Estimates, from a fitted model

# ML-estimated direct gap [eV]; ML-estimated Debye temperature [K]; ML-estimated volume per atom [Å³]
Ba2Re2O9 | 4.6 231 16.60
Ge0.6Sn0.4S | 1.4 243 22.4
Na2PtN2 | 1.8 321 14.01
VAg7S6 | 1.3 172 20.1
Eu3Ge2Au2S8 | 2.2 212 23.3
Al1.02In1.96Ga0.918Si0.102P4 | 2.4 367 22.6
Rb3N | 0.9 103 44.1
HoO4Sr2 | 4.1 380 15.88
Na3Ag3Sb2 | 0.9 185 25.5
BaTbCuSe3 | 2.1 222 25.8
Cs2HfS3 | 3.1 161 33.1
O5PdSb3 | 1.8 224 16.31
Cu3AsSe3 | 1.1 175 20.0
InH6C2SeI3 | 2.9 135 20.5
GaSiS3 [R-3, No. 148] | 3.5 276 20.6
Ba4Gd6Mo2TeO21 | 3.4 348 15.35